- Pm3̄n Mo₃Si(110) on top of Cmcm SrSn(001), fit 2: ML-r2SCAN+rVV10 (remark: this method failed a lab check) separation work 2.42 J m⁻²
- Pm-3m RbCaF3(100) on R-3m RbTmO2(10-14): ML-r2SCAN+rVV10 with HSE06 band edges (remark: 4f levels left out) VBM of RbCaF₃ relative to RbTmO₂ -3.67 eV
- Zr2GaC (P63/mmc), (10-11) surface: ML-DFT-PBEsol surface energy 2.00 J m⁻²
- SbMoO₄(121) surface (Pnna): ML-DFT (r2SCAN) electron work function 4.96 eV
- ScHfN (P6̄m2): ML-DFT (r2SCAN) formation energy -1.32 eV atom⁻¹
- TiNb3Te6 (P6322), neutral Te vacancy, Te-rich: ML-DFT (r2SCAN) formation energy E_f 3.43 eV
- Fd3̄m LaRu₂(111)/R3̄m CdCl₂(0001) interface, fit 2: ML-r2SCAN+rVV10 with HSE06 band edges (remark: this method failed a lab check) electron injection barrier 0.21 eV
- amorphous SiO2/HfO2 with an oxide layer of 75% Pa and 25% Gd: ML-DFT (r2SCAN) (remark: a learned potential made the glass; this method failed a lab check; the HfO2 is largely crystalline) shift in threshold voltage -0.191 V
- monolayer MoSSe (S side down) in contact with Cu₃Au(111): ML-r2SCAN+rVV10 unrelaxed work of adhesion 0.85 J m⁻²
- SnIBr (P3m1): ML-r2SCAN+rVV10 modulus of rigidity 7.0 GPa
- amorphous As₄₇Se₃₂S₂₁: an ML model of a learned potential mass density (ρ) 3.83 g/cm³
- amorphous Hf₈₅B₉P₆: ML-DFT (r2SCAN) (remark: a learned potential made the glass) formation energy per atom (E_form) -0.13 eV atom⁻¹
- R3̄m LiCoO₂(101̄4) on a R3̄m RbPrSe₂(101̄4) substrate, fit 2: ML-r2SCAN+rVV10 with HSE06 band edges (remark: 4f levels left out) VBM of LiCoO₂ relative to RbPrSe₂ -1.04 eV
- MgAlZn₈Sn₂IrRh₁₁ (Pm): ML-DFT (r2SCAN) plasma energy ħω_p 4.60 eV
- MgBa₂S₃ (Cmc2₁): ML-DFT (r2SCAN) high-frequency dielectric constant ε∞ 4.26
- WLa2O6 (P21): ML-r2SCAN+U+rVV10 modulus of rigidity 53 GPa